# Output of a DFT surrogate for materials that may not exist (not simulated directly)

Calculations on Si17.2Al9.9Y9.5O63.4 glass with ML-r2SCAN+rVV10 (remark: a learned potential made the glass) yield a density of 3.3 g/cm³.

Calculations on a (01-18) slab of ClNa4 in R-3m with ML-DFT-r2SCAN yield a work function of 2.6 eV.

With ML-DFT-r2SCAN, we obtain for B6C8Mg3 in P21/c a bulk modulus of 158 GPa.

Calculations on NaO6SbSiSr in F-43m with ML-DFT-r2SCAN yield a hole mass of 2.0 m_e.

With ML-r2SCAN+rVV10, we obtain for Cl4PbSn in C2/m a hole mass of 1.3 m_e.

With ML-r2SCAN+rVV10 with HSE06 band edges, we obtain for the P63/mmc GaS(0001)/R-3m Ca2Pt3O8(0001) interface a valence offset (film less substrate) of -0.9 eV.

With ML-DFT-HSE06, we obtain for a Ga monovacancy in AuGaSTe in Cc (remark: further charges may be stable) a transition level above valence band (0/-1) of 0.4 eV.

With ML-r2SCAN+rVV10 with HSE06 band edges, we obtain for a Cmcm CrB(010)/I-42d CuGaTe2(110) Schottky contact (remark: this method failed a lab check) an electron barrier of 0.7 eV.